Estimates for ideal, clean interfaces

* YbPd(111) with a Ti2InN(0001) overlayer: ML-estimated r2SCAN+rVV10 work of separation 3.51 J/m²
* Cs2ZrCl6(100) with a CsAuCl3(001) overlayer: ML-estimated r2SCAN+rVV10 work of separation 0.46 J/m²